ML-r²SCAN+rVV10 with HSE06 band edges gives columbite calcium metaniobate (110) grown on hexagonal molybdenum ditelluride (0001) a valence band offset ΔE_v (positive if lower in MoTe₂) of -2.88 eV. ML-r²SCAN predicts that Hf10Zr5Sc6O39 in P21/c has a r2SCAN high-frequency relative permittivity of 4.72. ML-r²SCAN gives orthorhombic AlPd₂Zn₂ in Fdd2 an estimated E_g of 0.00 eV. ML-r²SCAN gives K4Ba4Bi4ZrTi3O24 in I4mm a bulk elastic modulus of 135 GPa. ML-r²SCAN gives Bi and Ba on each other's sites in cubic BiNiBa in F4̄3m (charge: 0) a formation energy of a pair of neighbouring anti-site defects of 2.48 eV. ML-r²SCAN with HSE06 band edges gives a Nd_Zn center in trigonal ordered Mg₀.₅Zn₀.₅Se₀.₅S₀.₅ in P3m1 (remark: further charges may be stable; 4f levels left out) an ε(1+/0) − E_v of 2.93 eV. ML-r²SCAN gives monoclinic B₄TeO₈ in C2/c (calculated at 300 K) a k_L (no isotope scattering) of 10.5 W/(m K). ML-r²SCAN+U gives triclinic Co₂Gd₅O₁₂ in P1 an effective mass of electrons of 12.5 mₑ. ML-r²SCAN predicts that a dilute Sc solute in cubic platinum in Fm3̄m has a dissolution energy from the elemental solute of -4.37 eV. ML-r²SCAN predicts that monoclinic RaBaSiOF₆ in C2/c has a r2SCAN high-frequency relative permittivity of 2.38. ML-HSE06 + SOC predicts that the junction between Al₀.₈₇₅In₀.₁₂₅As and Al₀.₃₇₅Ga₀.₆₂₅As₀.₀₆₂₅Sb₀.₉₃₇₅, coherently strained to (001)-oriented GaSb (remark: this method failed a lab check) has a conduction band offset ΔE_c (positive if lower in In₀.₁₂₅Al₀.₈₇₅As) of 0.39 eV. ML-r²SCAN+rVV10 gives a-Hf–Fe–H (79 at.% Hf, 11 at.% Fe and 10 at.% H, mass density 2.007 g cm⁻³) (remark: a learned potential made the glass) an energy of formation from the elements of 0.04 eV atom⁻¹.